compound & symmetry & case & theory & ionization potential [eV] \\
\hline
ZrSi2S6 & Pm & (12-2) facet & ML-DFT-r2SCAN & 6.40 \\
In2Pb2Te3Se2 & P-3m1 & (0001) facet & ML-r2SCAN+rVV10 & 5.48 \\
C6H15NO8 & P21 & (12-1) facet & ML-r2SCAN+rVV10 & 6.16 \\
silver cadmium selenide Ag2CdSe2 & P21/c & (010) facet & ML-r2SCAN+rVV10 & 5.60 \\
yttrium bismuth oxide Y3BiO6 & R-3 & (10-11) facet & ML-r2SCAN+rVV10 & 4.35 \\
Al15Zn8BO32 & R-3m & (0001) facet & ML-DFT-r2SCAN & 5.71 \\
francium rubidium hydride FrRb3H4 & I4/mmm & (310) facet & ML-r2SCAN+rVV10 & 3.24 \\
In2GaSi2As3 & P63mc & (11-20) facet & ML-r2SCAN+rVV10 & 5.05 \\
rubidium telluride Rb2Te2 & Pbam & (010) facet & ML-DFT-r2SCAN & 2.92 \\
ZrYBaK3Sb4 & P1 & (110) facet & ML-DFT-r2SCAN & 3.20 \\
Be4TeO3 & R3m & (11-20) facet & ML-r2SCAN+rVV10 & 4.85 \\
zinc gallium selenide ZnGa4Se7 & C2 & (001) facet & ML-DFT-r2SCAN & 5.89 \\